Values estimated by a neural network for known or invented materials

Q: What does ML-r²SCAN give for Zr$_3$NiRh$_2$ (Cmmm)?
A: The predicted band gap is 0.0 eV.

Task: estimate the ML-r2SCAN+rVV10 with HSE06 band edges result for Au (100) [Fm$\bar{3}$m] deposited on BaMoO$_4$ (001) [I4$_1$/a] (remark: this method failed a lab check).
Answer: barrier height Φ$_{Bn}$ 1.9 eV